| Formula | Symmetry | Case | Method | Valence band maximum below the vacuum level [eV] |
|---|---|---|---|---|
| YVS4(001) | I4_1/a | - | ML-r²SCAN+rVV10 | 6.6 |
| Hf2ZrNi4Bi4 | I-42m | (110) surface | ML-DFT (r2SCAN) | 4.2 |
| chalcopyrite CuInTe2(110) | - | - | ML-DFT (r2SCAN) | 4.8 |
| KCl(10-2) | C2 | - | ML-r²SCAN+rVV10 | 6.3 |
| RbInH4(110) | I4_1/a | - | ML-DFT (r2SCAN) | 6.3 |
| Ca3Ag4Cl10(001) | C2/m | - | ML-DFT (r2SCAN) | 7.0 |
| Na3As12AtI2O18 | P6/mmm | (10-10) surface | ML-DFT (r2SCAN) | 5.4 |
| CaBePF(11-20) | P3m1 | - | ML-DFT (r2SCAN) | 4.5 |
| La3AsO6(130) | Cmc2_1 | - | ML-r²SCAN+U+rVV10 | 4.4 |
| Sc4Hf3O12(0001) | R-3 | - | ML-DFT (r2SCAN) | 6.9 |
| Ba2MnSn2O8(100) | C2/m | - | ML-r²SCAN+U | 2.9 |
| FrTl2LaSeS2(100) | P2_1/m | - | ML-r²SCAN+rVV10 | 4.2 |
| MgCN2 | P63/mmc | (0001) surface | ML-r²SCAN+rVV10 | 5.4 |
| Ga2Se3(001) | Pbcn | - | ML-DFT (r2SCAN) | 6.0 |
| Cs3NO4 | Pnma | (011) surface | ML-DFT (r2SCAN) | 3.1 |
| NaTl3Cl4 | Im-3m | (211) surface | ML-r²SCAN+rVV10 | 5.7 |